Compound & Method & Ideal work of separation (unrelaxed) [J m-2] \\
\hline
monolayer WSi2N4 on Ca2N & ML-r2SCAN+rVV10 & 0.77 \\
1L-MoSi2N4/TaN(100) & ML-r2SCAN+rVV10 & 0.85 \\
1L-MoSi2N4/Ni(111) & ML-r2SCAN+rVV10 & 0.52 \\
1L-ZrSe3/NiSi2(110) & ML-r2SCAN+rVV10 & 0.72 \\
1L-PbI2/Au(100) & ML-r2SCAN+rVV10 & 0.44 \\
1L-MoS2/Td-WTe2 & ML-r2SCAN+rVV10 & 0.27 \\
monolayer SnSe on HfSiS & ML-r2SCAN+rVV10 & 0.38 \\
1L-PdSe2/CoSi2(111) & ML-r2SCAN+rVV10 & 2.07 \\
1L-WSe2/TaSe2 & ML-r2SCAN+rVV10 & 0.32 \\
1L-GeS/Ir(111) & ML-r2SCAN+rVV10 & 2.16 \\
1L-h-BN/NbC(100) & ML-r2SCAN+rVV10 & 0.41 \\
1L-α-In2Se3 (octahedral In down)/Ti(0001) & ML-r2SCAN+rVV10 & 6.53 \\
1L-phosphorene/Td-MoTe2 & ML-r2SCAN+rVV10 & 0.30 \\
1L-Bi2Te3/Td-MoTe2 & ML-r2SCAN+rVV10 & 0.25 \\
1L-MoSe2/Ti2CCl2 & ML-r2SCAN+rVV10 & 0.29 \\
1L-PdSe2/As(01-12) & ML-r2SCAN+rVV10 & 0.35 \\